Estimates, from a fitted model

Columns: ML-estimated band gap [eV]; ML-estimated volume per atom [Å³]
V3Bi(BaS4)3: 1.52 25.4
Ga4GeTe7: 1.09 30.9
NdGe6N9: 2.96 13.02
Zn1.1Ga1.656Ge0.1N0.144O4: 4.28 11.09
ZnSiSb2: 1.18 27.0
Sr2.76Ba0.24Bi1.06B0.97O0.05: 0.50 32.0
CsBr0.01F0.99: 9.75 27.3
Zn1.6Co0.4NCl: 2.74 16.59